Machine-learning estimates, not calculations

## InGaZnO4 (P2/m), nearest-neighbor pair of substitutional niobium on the indium sublattice and nitrogen in place of one oxygen atom, an ordered alloy
surrogate HSE06 results
binding energy in the neutral charge state: 2.04 eV

## C (Fd-3m), Au migration by the interstitial mechanism, diamond-cubic, charge 0
ML-predicted r2SCAN results
energy barrier for diffusion (excluding formation): 4.48 eV

## HfZrO4 (Pc), Ti_Hf substitution beside In replacing a Zr atom, an ordered alloy
ML-HSE06 results
binding energy in the neutral charge state: 0.2 eV

## 4H-SiC, Ga_Si-N_i pair
estimated HSE06 results
remark: shallow levels aren't counted
transition level above valence band (-1/-2): 2.67 eV

## diamond cubic Si, interstitial Mn atom and one Na atom in an interstitial position on neighbouring sites
surrogate HSE06 results
remark: shallow levels aren't counted
position of the +2/+1 level above the VBM: 0.65 eV

## zinc-blende ZnS (F-43m), Mn_Zn-Si_Zn pair
ML-estimated HSE06 results
binding energy evaluated at the valence band's top: -0.44 eV

## alpha-Al2O3, Fe on Al's site next to Hf on Al's site
ML-predicted HSE06 results
fixed-charge binding energy (q = 0): 1.01 eV

## rock-salt MgO, interstitial Pt in the 0 charge state
ML-predicted HSE06 results
energy barrier for diffusion (excluding formation): 0.87 eV

## β-Ga2O3, vacancy on the O site paired with a Cr interstitial
ML-HSE06 results
binding energy of the complex formed via v_O(+2) + Cr_i(+3) → v_O–Cr_i(+5): -1.51 eV

## 2H-WSe2 (P63/mmc), 1NN complex of a single Ca atom replacing W with the P-on-Se substitution
estimated HSE06 results
remark: shallow levels aren't counted
-1/-2 thermodynamic level below the CBM: 0.42 eV

## monoclinic HfO2, Ag on Hf's site next to W on Hf's site
ML-estimated HSE06 results
binding energy with the Fermi level at the host's own trapped hole's level: -0.13 eV

## cubic BAs (F-43m), Sr at a site normally held by B directly beside substitutional C on the As site
ML-estimated HSE06 results
energy lowering upon pairing, C_As(-1) + Sr_B(+1) + h⁺ → C_As–Sr_B(+1): 1.76 eV